Rough figures, taken from calculations and perturbed at random.

The metastable (1+/2+) CTL above the VBM that approximate HSE06 hybrid DFT assigns to Cu on Ga's site next to Ga on As's site in zinc-blende GaAs (F-43m) (remark: Cu_Ga–Ga_As(+2) can rearrange into a lower defect; Cu_Ga–Ga_As can rearrange into a lower defect) is about 0.63 eV.
With the approximate r2SCAN+rVV10 with HSE06 band edges functional, the CBM of LiF relative to Sb2Se3 for a cubic LiF(100)/orthorhombic Sb2Se3(100) heterostructure works out to about 6.55 eV.
In approximate r2SCAN meta-GGA, the solute-vacancy binding energy (positive when binding is favorable) associated with Ru migration by the vacancy mechanism in Ni (Fm-3m, fcc, on Ni's site, paired with a vacancy of Ni) is about 0.04 eV.
In the case of the P-for-Si substitution at plane 2, site 1 (4-fold coordinated by Si) in a-Ni0.50Si0.50-on-Si contact sample 3, the segregation energy ΔE_seg vs. bulk from approximate r2SCAN (Ansatz, on VASP's structure, k points: 4) is about -0.86 eV.
The predicted Schottky barrier height for electrons for Cmcm LaRh(010) on Pnma Sr2Ge(001) (remark: this method failed a lab check: a barrier's change between two metals on one substrate), using approximate r2SCAN+rVV10 with HSE06 band edges, is about 0.67 eV.
For the relative energy when substituting for As in the first GaAs atomic layer (main interface site = 0) for the AlAs/GaAs(001) heterojunction with an interfacial Se_As defect (1.56×10¹⁴ cm⁻²), the approximate HSE06 hybrid DFT value is about 0.06 eV.
Turning to 1T-TaS2/monolayer WSe2, the approximate r2SCAN+rVV10 unrelaxed work of adhesion amounts to about 0.6 J m⁻².
At the approximate r2SCAN (VASP, relaxed) level, the n-SBH change for a-Ti0.50(Si,Ge)0.50/Si0.5Ge0.5 contact sample 3 with interstitial S in the film (site 3, neighbors: 3 Ti, 3 Ge, 1 Si) is 0.19 eV.
Going by approximate r2SCAN meta-GGA, the (1-/0) CTL above the VBM for an oxygen divacancy (V_O–V_O) in monoclinic zirconium(IV) oxide (P21/c, #14) should be about 4.0 eV.
We report the approximate r2SCAN+rVV10 with HSE06 band edges CBM of CH relative to SnS for the 2D heterostructure CH/SnS as about 1.85 eV.
For S_As or S_P at the In0.5Ga0.5As/InP(001) interface (1.43×10¹⁴ cm⁻²), the dopant energy at the interface relative to that in bulk InP expected from approximate r2SCAN meta-GGA is -0.09 eV.
The unrelaxed work of adhesion obtained with approximate r2SCAN+rVV10 for CoSi2(110)/monolayer PdS2 (remark: the sheet didn't stay whole) is 1.51 J m⁻².
